# Properties predicted by machine learning for materials that may not exist (not calculations)

hexagonal Zn2Pt3O8 (P63mc) by ML-r2SCAN+U => largest frequency gap in the phonon band structure 41 cm⁻¹
monoclinic lithium metaphosphate (C2/c) by ML-r²SCAN => largest frequency gap in the phonon band structure 133 cm⁻¹
monoclinic RbFeSiO4 (P21) by ML-r2SCAN+U => largest frequency gap in the phonon band structure 200 cm⁻¹
rhombohedral magnesium carbodiimide (R-3m) by ML-r²SCAN => largest frequency gap in the phonon band structure 693 cm⁻¹
tetragonal barium tritelluride (P-421m) by ML-r2SCAN+rVV10 => largest frequency gap in the phonon band structure 18 cm⁻¹
orthorhombic Ca2MgSbAs (Cmc21) by ML-r2SCAN+rVV10 => largest frequency gap in the phonon band structure 6 cm⁻¹
monoclinic Sr4AlZn4AgS10 (C2) by ML-r²SCAN => largest frequency gap in the phonon band structure 44 cm⁻¹
orthorhombic CaTi3PbO8 (Cmce) by ML-r²SCAN => largest frequency gap in the phonon band structure 31 cm⁻¹
tetragonal aluminium orthovanadate (I-4) by ML-r²SCAN => largest frequency gap in the phonon band structure 297 cm⁻¹
Ag2Al2SSe3 (C2) by ML-r2SCAN+rVV10 => largest frequency gap in the phonon band structure 68 cm⁻¹
rhombohedral Y2FeNi9Ir2Pd3 (R3) by ML-r²SCAN => largest frequency gap in the phonon band structure 7 cm⁻¹
monoclinic Fr7Tl7GeF16 (P21) by ML-r²SCAN => largest frequency gap in the phonon band structure 70 cm⁻¹
NaPS2 (P21/c) by ML-r²SCAN => largest frequency gap in the phonon band structure 87 cm⁻¹
orthorhombic Rb2Be3S4 (Ibam) by ML-r²SCAN => largest frequency gap in the phonon band structure 50 cm⁻¹
rhombohedral MnGa2Sb2(PO4)6 (R-3) by ML-r2SCAN+U => largest frequency gap in the phonon band structure 262 cm⁻¹
Ba4Ga4Ag7Pt (Pm) by ML-r²SCAN => largest frequency gap in the phonon band structure 11 cm⁻¹
monoclinic Sr2RhZrO6 (C2/m) by ML-r²SCAN => largest frequency gap in the phonon band structure 105 cm⁻¹
cubic Hf4Cu2O (Fd-3m) by ML-r²SCAN => largest frequency gap in the phonon band structure 181 cm⁻¹
trigonal CaYIrO6 (P-31c) by ML-r²SCAN => largest frequency gap in the phonon band structure 56 cm⁻¹
triclinic Zr9Cu8Mo3O32 (P-1) by ML-r2SCAN+U => largest frequency gap in the phonon band structure 8 cm⁻¹
monoclinic NiTiMoO6 (P2/c) by ML-r²SCAN => largest frequency gap in the phonon band structure 6 cm⁻¹
rhombohedral FrCuF6 (R-3) by ML-r²SCAN => largest frequency gap in the phonon band structure 157 cm⁻¹
tetragonal MgGa2Te4 (I-4) by ML-r2SCAN+rVV10 => largest frequency gap in the phonon band structure 35 cm⁻¹
trigonal CdRhF6 (P312) by ML-r²SCAN => largest frequency gap in the phonon band structure 79 cm⁻¹